Estimates for ideal, clean interfaces

the LaGaO₃ (110)/Ta₂O₅ (100) interface was studied in surrogate r2SCAN+rVV10, where its work of separation (WoS) equals 1.73 J/m2. Within surrogate r2SCAN+rVV10, the Pd₃S (111)/Sr (10-11) interface is found to have a work of separation (WoS) of 2.64 J/m2.